Estimates, from a fitted model

# ML-estimated fundamental band gap [electron volts]; ML-estimated Debye temperature θ_D [K]; ML-estimated compression modulus [gigapascals]; ML-estimated melting temperature T_m [K]
rhombohedral InSiTe (R-3m) 1.2 199 32.9 983
Cs2O0.75S0.25 1.9 109 16.3 751
orthorhombic Hg2BrN (Pna21) 2.0 127 39.2 712
Cd3.98Zn0.02GeS6Co0.005 2.5 226 46.1 1304
Cu2Al2S0.8O0.2Se3 2.7 289 80 1369
V0.2Mo0.8Se2 1.0 254 52 1414
B0.75Al0.25SbS4 2.2 222 20.0 829
Cd0.96Ag0.04Te 1.5 155 39.1 1223
MnHgTe 1.1 142 33.8 902
Ga2Te2.56S0.44 1.3 203 34.7 1103
Li7IO7 4.3 609 76 1295
AgInCdS3 2.0 202 55 1241
V2S1.8O1.2 0.30 404 96 1662
SnSe1.6Te0.4 0.9 172 33.3 891
Sn0.17Ca0.83Se 2.3 283 52 1759
monoclinic GaSi3As3 (Cm) 1.3 349 55 1068
KMg2Al3P4H18O26 7.0 533 48.9 835
KB3As2S10 2.8 233 16.0 701
Cs0.95Rb0.05 3.4 41.0 2.08 302
Nd2Zr1.7Ti0.3O7 4.2 507 165 2332
BaZnSeO 3.3 252 58 1479
Gd3CuSiS7 2.6 299 75 1550
NaCaN 1.8 469 66 1238
YFe2LaO6 2.0 489 171 1947
RbPr2Cu0.99Na0.01S4 1.8 257 51 1471
Al0.99In0.01N 5.9 936 209 2724
InAs0.21Sb0.79 0.13 213 49.5 865
Sn0.5Ge0.5Se 1.0 196 37.4 869
Na0.7Li0.3AsSe2 1.7 192 22.6 674
Eu3AlCd3P5 1.0 262 59 1459
Sn0.96In0.04O2 3.9 539 209 2086
Na2MgGa0.1Sc0.9F7 9.0 454 61 1107